InMgY [P-6m2]
functional: ML-r2SCAN
interband ε2 (3 eV): 14.4

TiZr2YPO10 [Pc]
functional: ML-r2SCAN+SOC
r2SCAN gap with the coupling: 3.36 eV

PtNi2Hf3 [P4/mmm]
functional: ML-r2SCAN
cohesive energy with spin-orbit coupling: 6.04 eV/atom

HgSiSbAs [Cc]
functional: ML-r2SCAN+rVV10
longitudinal sound speed: 3.84 km/s

TeO2(100) covered by CuBSe2(101), coincidence cell 2
functional: ML-r2SCAN+rVV10 with HSE06 band edges
conduction offset (film less substrate): 0.10 eV

InTa8Gd2C6S5 [R-3m]
functional: ML-r2SCAN
log moment slope with log volume: 0.03

MnNiCuS4 [Imma]
functional: ML-r2SCAN
permittivity at 633 nm (ε2): 14.0

Cs4Sn2PdPtCl14 [C2]
functional: ML-r2SCAN+rVV10 and r2SCAN
hole Frohlich coupling: 8.4